# A fitted model's guesses (not calculations)

Formula; Space group; System; Method; Remark; Transition level above valence band (0/-1) [eV]
ZnMg2O3; Cmc21; F on the O site; ML-r2SCAN with HSE06 band edges; further charges may be stable; 4.31
Bi10S3O24; C2; H at an interstitial site; ML-HSE06; further charges may be stable; 3.30
TiGe2N4; P4122; Sb on the Ge site; ML-HSE06; further charges may be stable; 2.18
K2UO2Br4; C2/m; N on U's site; ML-r2SCAN with HSE06 band edges; further charges may be stable; 1.71
ruthenium tetracarbonyl (RuC4O4); Ibam; C vacancy; ML-r2SCAN+rVV10 with HSE06 band edges; further charges may be stable; 1.08
AlZn2CuS4; I-42m; Mg on the Al site; ML-r2SCAN with HSE06 band edges; further charges may be stable; 0.43
Zn3TeSe2; P3m1; N on the Te site; ML-r2SCAN with HSE06 band edges; further charges may be stable; 0.05
GaAl2As3; Cc; Mg on Ga's site; ML-HSE06; further charges may be stable; 0.02
SrTaF7; P21/m; Ti on Ta's site; ML-r2SCAN with HSE06 band edges; further charges may be stable; 2.36
hafnium oxide (HfO2); P21/c; Nb on the Hf site; ML-PBE0; further charges may be stable; 4.67
CaMgP2; P-62m; C on the P site; ML-r2SCAN+rVV10 with HSE06 band edges; further charges may be stable; 0.63
strontium metasilicate (SrSiO3); P21/c; Si interstitial; ML-r2SCAN with HSE06 band edges; further charges may be stable; 4.95